Approximate values from a learned model for real and hypothetical materials

Fe (110) in contact with diamond-type C (111)
functional: ML-r²SCAN+rVV10 with HSE06 band edges
φ<sub>Bn</sub>: 3.90 eV

Pt<sub>3</sub>Sn (111) in contact with YAlO<sub>3</sub> (010)
functional: ML-r²SCAN+rVV10 with HSE06 band edges
φ<sub>Bn</sub>: 4.48 eV

Ag(111) on SiC(11−20) (4H structure)
functional: ML-r²SCAN+rVV10 with HSE06 band edges
φ<sub>Bn</sub>: 1.53 eV

Au (001) in contact with LaPO<sub>4</sub> (001)
functional: ML-r²SCAN+rVV10 with HSE06 band edges
φ<sub>Bn</sub>: 3.89 eV

Sb (0001) in contact with Sc<sub>2</sub>O<sub>3</sub> (110)
functional: ML-r²SCAN+rVV10 with HSE06 band edges
φ<sub>Bn</sub>: 3.18 eV

Fe (110) in contact with Ta<sub>2</sub>O<sub>5</sub> (111)
functional: ML-r²SCAN+rVV10 with HSE06 band edges
φ<sub>Bn</sub>: 0.91 eV

Ti (0001) in contact with TiO2-terminated SrTiO<sub>3</sub> (001)
functional: ML-r²SCAN+rVV10 with HSE06 band edges
φ<sub>Bn</sub>: -0.01 eV

Cu3Au(111) on ZrSiO4(100) (zircon structure)
functional: ML-r²SCAN+rVV10 with HSE06 band edges
φ<sub>Bn</sub>: 2.11 eV